All values below are estimates from a machine-learned model of what the named method would give, not calculations or measurements. Some random noise has been added.

Property: E_bind for neutral pair from neutral constituents (positive = bound); system: Sb on Sn's site next to interstitial Ag in rutile SnO2 (P42/mnm); ML-estimated HSE06 hybrid DFT value: 0.2 eV.
Evaluating the film-substrate work of separation (including relaxation, with the impurity remaining on the surface where it is more stable) for the interface between Ru (0001) and rock salt-structured LiF (001) containing 6.9e14 Si atoms per square centimetre (remark: not checked against measurements) with ML-estimated r2SCAN meta-GGA gives about 0.0 J m⁻².
We consider the Sn (100)/TiSi2 (010) (C49 type) junction incorporating 2.7e14 atoms/cm² of N (remark: not checked against measurements), for which the ML-estimated r2SCAN meta-GGA work of separation after relaxation is 0.9 J m⁻².
Next is BaO-ended cubic perovskite-structured BaSnO3 (001) coated with Pd (111), with Cl at 0.40 monolayer coverage at the boundary (remark: this method failed a lab check: a work of adhesion's change between two substrates), where ML-estimated r²SCAN+rVV10 puts the work of separation at 0.7 J m⁻².
